a film of crystalline VW on a-ZrO2 was studied in ML-r2SCAN (remark: a learned potential made the glass), where its rigid work of separation equals 3.52 J/m².
Within ML-r2SCAN, CaAu6Pd2 (space group P6/mmm) is found to have a plasma frequency ωp of 5.40 eV.
Within ML-r²SCAN+rVV10, K2LiLuAs2 (space group Ibam) is found to have a mh of 0.98 m_e.
InV2NdSrO9 (space group P21/c) was studied in ML-HSE06 (remark: 4f levels left out), where its predicted E_gap equals 4.95 eV.
Within ML-r2SCAN, Pd3Zr2Ca (space group P4/mmm) is found to have an E_f of -0.64 eV/atom.
Li on Sr's site in Sr2InTaO6 (space group C2/m) (in the growth that favours it most) was studied in ML-r²SCAN with HSE06 band edges (remark: further charges may be stable), where its formation energy with the Fermi level at midgap equals 0.43 eV.
Within ML-r²SCAN+rVV10, Ga5LiTe8 (space group P-42m) (T = 300 K) is found to have a lattice contribution to thermal conductivity in the isotopically pure limit of 4.2 W m-1 K-1.
P63/mmc MoSe2(0001) on P212121 BaSiO3(001) was studied in ML-r²SCAN+rVV10 (remark: this method failed a lab check), where its interfacial work of separation equals 0.33 J/m².
Within ML-HSE06, Cl on O's site in Sr4Cu2O7 (space group P21/c) (remark: further charges may be stable) is found to have a charge-state transition level (+/0) referenced to the VBM of 1.06 eV.
V2HfO7 (space group P21/c) was studied in ML-r2SCAN, where its static relative permittivity equals 11.7.
Within ML-r2SCAN, Hg2Be10Br21Cl3 (space group Cm) is found to have a clamped-ion permittivity ε∞ computed with the r2SCAN functional of 2.98.
Within ML-r²SCAN and r²SCAN+rVV10, Se2O (space group P1) is found to have a high-frequency dielectric constant of 5.53.
Sr on Cs's site in CsTlSe2 (space group C2/c) was studied in ML-r²SCAN+rVV10 with HSE06 band edges (remark: further charges may be stable), where its charge-state transition level (0/−) referenced to the VBM equals 1.69 eV.
single-layer GeSe on a Ni(110) electrode was studied in ML-r²SCAN+rVV10, where its unrelaxed W_sep equals 4.02 J/m².
MnSiO3 garnet was studied in ML-HSE06, on the structure from r²SCAN+U, where its ε∞ (HSE06) equals 3.00.
Within ML-r²SCAN+rVV10, amorphous titanium-germanium-antimony-selenium (34 at.% Ti, 39 at.% Ge, 13 at.% Sb and 14 at.% Se) (remark: a learned potential made the glass) is found to have a mass density of 5.48 g/cm³.